Machine-learning estimates, not calculations

{"formula": "monoclinic HfO2", "case": "nearest-neighbour configuration of one N atom in place of a host O atom and the Mn_i defect", "xc": "ML-predicted HSE06", "remark": "shallow levels aren't counted", "ε(+7/+6) above the valence band maximum [eV]": 0.39}
{"formula": "HfZrO4", "sg": "Pc", "case": "Sc on Hf's site next to W on Hf's site, an ordered alloy", "xc": "surrogate HSE06", "binding energy with pair and constituents neutral [eV]": 2.97}
{"formula": "α-quartz SiO2", "case": "P-on-O substitution immediately neighbouring F substituting for O", "xc": "estimated HSE06", "binding energy for F_O(+1) + P_O(+1) → F_O–P_O(+2) [eV]": -0.31}
{"formula": "zircon, ZrSiO4", "case": "carbon atom occupying a zirconium site paired with a missing silicon atom", "xc": "estimated HSE06", "remark": "shallow levels aren't counted", "energy of the +1/0 transition above the valence band top [eV]": 0.86}
{"formula": "argutite (GeO2)", "case": "first-neighbour pair formed by one Cu atom in an interstitial position and a vacant Ge site", "xc": "ML-predicted HSE06", "binding energy (positive if they attract) (Fermi level at the conduction band's bottom) [eV]": 3.93}
{"formula": "rhombohedral LaAlO3", "sg": "R-3c", "case": "Ca on La's site next to Hf on Al's site", "xc": "ML-HSE06", "pair binding energy (Ca_La(-1) + Hf_Al(+1) → Ca_La–Hf_Al(0)) [eV]": 0.27}
{"formula": "BN", "case": "Cu in interstitial configuration carrying total charge +2, zinc-blende", "xc": "ML-r2SCAN", "migration energy [eV]": 0.91}
{"formula": "α-Al2O3", "case": "As_Al-Ga_Al complex", "xc": "ML-estimated HSE06", "remark": "shallow levels aren't counted", "E(-2/-4) − E_VBM [eV]": 7.81}